Learned estimates of DFT results for materials that may not exist (not simulated directly)

crystal & symmetry & system & method & remark & (0/−1) level relative to the valence band maximum [eV] \\
\hline
F6 O1 Sn4 & P2_12_12_1, #19 & O antisite on the F site & ML-HSE06 hybrid DFT & further charges may be stable & 0.81 \\